Machine-learning estimates, not calculations

formula & theory & remark & work of separation [J/m2] \\
\hline
film of face-centered cubic Ag (111) on orthorhombic As$_{2}$O$_{5}$ (101) & ML-r2SCAN+rVV10 & this method failed a lab check: work of separation & 1.29 \\
film of orthorhombic InBr (010) on rhombohedral Sb$_{2}$Te$_{3}$ (0001) & ML-r2SCAN+rVV10 & - & 0.32 \\
Sn-terminated SrSnO$_{3}$ (010) (orthorhombic perovskite structure)–W (110) interface & ML-r2SCAN+rVV10 & this method failed a lab check: a work of adhesion's change between two substrates & 3.22 \\
film of AlB2-type ThNi$_{2}$ (10$\bar{1}$1) on bcc V (110) & ML-r2SCAN+rVV10 & - & 3.89 \\
film of NaCl-type ThGe (100) on cubic AlAs (110) & ML-r2SCAN+rVV10 & this method failed a lab check: work of separation & 1.07 \\
C (110) (diamond structure)–Cu$_{3}$Au (111) interface & ML-r2SCAN+rVV10 & this method failed its lab check & 2.67 \\
film of cubic TaC (100) on rock-salt LiF (100) & ML-r2SCAN+rVV10 & this method failed a lab check: work of separation & 0.38 \\
film of hexagonal Mg (10$\bar{1}$1) on tetragonal Ti$_{2}$N (111) & ML-r2SCAN+rVV10 & - & 2.24 \\
film of tetragonal Ti$_{5}$Te$_{4}$ (100) on cubic LaS (100) & ML-r2SCAN+rVV10 & - & 0.51 \\
film of hexagonal Pt$_{2}$Ge (11$\bar{2}$1) on tetragonal TiSb$_{2}$ (110) & ML-r2SCAN+rVV10 & - & 2.39 \\
P63/mmc Be(0001) on Cmc21 BaZnF4(110) & ML-r2SCAN+rVV10 & this method failed a lab check: work of separation & 0.78 \\
NiAl(110) on GeO2(0001) (quartz structure) & ML-r2SCAN+rVV10 & this method failed a lab check: a work of adhesion's change between two substrates & 0.46 \\
film of cubic YIr$_{2}$ (111) on cubic MgAu (111) & ML-r2SCAN+rVV10 & - & 3.06 \\
P63/mmc SrAgP(10-12) on P63mc BeO(10-10) & ML-r2SCAN+rVV10 & - & 1 \\
P4/mmm MnIr(112) on P63mc PbI2(0001) [4H polytype] & ML-r2SCAN+rVV10 & this method failed a lab check: work of separation & 0.79 \\
film of rhombohedral NaRhO$_{2}$ (0001) on hexagonal SrP (10$\bar{1}$0) & ML-r2SCAN+rVV10 & - & 0.59 \\